Compound; Symmetry; Case; Functional; Remark; Result
tetragonal cesium indium bromide CsIn4Br5; I4/m; -; ML-r2SCAN+rVV10; -; mean electron effective mass 0.4 electron masses
tetragonal bismuth silver fluoride BiAg5F8; I-4m2; Er substituting for Bi (Er_Bi); an ML model of the study of a defect (r2SCAN, against HSE06's band edges); further charges may be stable; defect's formation energy in mid-gap, under the growth that favours it 0.3 eV